# A fitted model's guesses (not first-principles results)

compound, symmetry, system, theory, remark, result
In3AsSe2S, P-1, -, ML-r²SCAN, -, shear modulus of elasticity 15.3 GPa
AgPS2, Pnma, -, ML-r²SCAN+rVV10, -, B0 35.8 GPa
niobium pentoxide, Pba2, -, ML-r²SCAN, -, ε∞ (r2SCAN) 5.20
Te2SO3, P21/c, F(O), ML-HSE, further charges may be stable, charge-state transition level (+/0) referenced to the VBM 2.05 eV
Mg3Mn3Si2SO12, P-1, -, ML-r²SCAN, -, valence-band hole effective mass 15.3 m_0
Ni2ScNbO6, P21, -, ML-r²SCAN+U and HSE06, -, optical permittivity ε_opt 4.78
Cd2Au2S3, F222, S(Cd), ML-HSE, further charges may be stable, charge-state transition level (+/0) referenced to the VBM 0.37 eV
amorphous AsSbO (atomic ratio As:Sb:O = 33:33:34), -, -, ML-r²SCAN with HSE06's shift, a learned potential made the glass; this method failed a lab check, estimated optical band gap (Tauc) 1.32 eV